Crystal	Symmetry	Case	Method	Result
TaMoC2	R-3m	(10-14) surface	ML-RPBE	ΔE_H (RPBE) 0.02 eV
manganese vanadium sulfide Mn₃VS₈	#186	(0001)-oriented surface	an ML model of the study of adsorption in HSE06 (starting from r²SCAN+rVV10's structures)	DFT-HSE06 adsorption energy of atomic oxygen 1.95 eV
vanadium boride VB	#63	(111)-oriented surface	ML-DFT (r2SCAN)	O adsorption energy (r2SCAN) -1.87 eV
magnesium niobium nitride Mg₂NbN₃	#119	(103)-oriented surface	ML-RPBE	adsorption energy of OH calculated with the RPBE functional -0.75 eV
Ba2MnAlN3	P-1	(100) surface	ML-RPBE	ΔE_H (RPBE) -0.47 eV
Y2Au3Ga	Pmm2	(111) surface	an ML model of the study of adsorption in HSE06 (starting from r²SCAN's structures)	DFT-HSE06 adsorption energy of atomic hydrogen -0.38 eV
Sc₆SbAsO₁₄(121) surface	#2	-	ML-RPBE	adsorption energy of CO calculated with the RPBE functional -0.59 eV
Pr₃Ge₆N₁₁(110) surface	#100	-	ML-BEEF-vdW, on RPBE's structures	H adsorption energy (BEEF-vdW) -0.92 eV
ZrMnN2	P4/mmm	(110) surface	an ML model of the study of adsorption in HSE06 (starting from r²SCAN's structures)	HSE06 adsorption energy of CO -0.72 eV
strontium palladium selenide Sr₅PdSe₄	#139	(001)-oriented surface	ML-RPBE	ΔE_H (RPBE) 0.57 eV
scandium rhodium phosphide ScRhP	#62	(210)-oriented surface	an ML model of the study of adsorption in HSE06 (starting from r²SCAN's structures)	DFT-HSE06 adsorption energy of atomic hydrogen -0.64 eV
nickel gallium germanide Ni₄Ga₂Ge₅	#166	(10-14)-oriented surface	an ML model of the study of adsorption in HSE06 (starting from r²SCAN's structures)	DFT-HSE06 adsorption energy of atomic fluorine -0.54 eV
yttrium iridium oxide YIrO₃	#62	(100)-oriented surface	an ML model of the study of adsorption in HSE06+D4 (starting from r²SCAN's structures)	HSE06-D4 adsorption energy of CO -2.54 eV
potassium copper phosphide K₃Cu₃P₂	#166	(0001)-oriented surface	ML-RPBE	adsorption energy of OH calculated with the RPBE functional -0.13 eV
intermetallic Ni₃La₂Ga(001) surface	#141	-	an ML model of the study of adsorption in HSE06+D4 (starting from r²SCAN's structures)	ΔE_S* (HSE06+D4) -3.17 eV
gallium phosphide GaP	#225	(100)-oriented surface	ML-RPBE	ΔE_H (RPBE) 0.00 eV
lithium hafnium manganese arsenide Li₃Hf₄Mn₂As₉	#2	(110)-oriented surface	ML-RPBE	adsorption energy of CO calculated with the RPBE functional -0.67 eV
zirconium beryllium phosphide Zr₃BeP₂	#62	(210)-oriented surface	ML-RPBE	adsorption energy of CO calculated with the RPBE functional -1.81 eV
yttrium iron telluride Y₄FeTe₃	#65	(201)-oriented surface	an ML model of the study of adsorption in HSE06+D4 (starting from r²SCAN's structures)	HSE06-D4 adsorption energy of CO -2.18 eV
zirconium tantalum nitride ZrTa₂N₂	#166	(01-12)-oriented surface	an ML model of the study of adsorption in HSE06 (starting from r²SCAN's structures)	DFT-HSE06 adsorption energy of atomic hydrogen -1.18 eV
ordered Rb₀.₂₅Na₀.₇₅NbSb₀.₅As₁.₅(2-10) surface	#1	-	an ML model of the study of adsorption in HSE06+D4 (starting from r²SCAN's structures)	ΔE_H* (HSE06+D4) -0.42 eV
titanium telluride TiTe	#119	(1110)-oriented surface	ML-DFT (r2SCAN)	H adsorption energy (r2SCAN) -0.62 eV
thorium rhodium phosphide ThRh₄P₃	#123	(001)-oriented surface	ML-DFT (r2SCAN)	H₂O adsorption energy (r2SCAN) -0.86 eV
Ho3Cu4Ge4	Immm	(112) surface	ML-RPBE	ΔE_S (RPBE) -1.73 eV
Nb5W4	P41212	(110) surface	an ML model of the study of adsorption in HSE06 (starting from r²SCAN's structures)	DFT-HSE06 adsorption energy of atomic hydrogen -1.09 eV
hafnium tin oxide HfSn₂O₆	#136	(110)-oriented surface	an ML model of the study of adsorption in HSE06+D4 (starting from r²SCAN's structures)	ΔE_H* (HSE06+D4) -1.22 eV
FeCo3Al4	P4/mmm	(104) surface	ML-DFT (r2SCAN)	OH adsorption energy (r2SCAN) -1.01 eV
potassium indium sulfide KIn₂₀S₃₂	#12	(001)-oriented surface	an ML model of the study of adsorption in HSE06 (starting from r²SCAN's structures)	HSE06 adsorption energy of CO -0.41 eV
tantalum germanide Ta₂Ge	#6	(001)-oriented surface	ML-RPBE	ΔE_H (RPBE) -0.91 eV
La3Mg4Sn4	Immm	(121) surface	an ML model of the study of adsorption in HSE06 (starting from r²SCAN+rVV10's structures)	DFT-HSE06 adsorption energy of atomic sulfur -2.41 eV
titanium nickel germanide TiNi₅Ge₂	#139	(001)-oriented surface	ML-RPBE	ΔE_H (RPBE) -0.24 eV
intermetallic Sr₃Ti₁₆Ni₅(110) surface	#221	-	an ML model of the study of adsorption in HSE06 (starting from r²SCAN's structures)	DFT-HSE06 adsorption energy of atomic oxygen -3.44 eV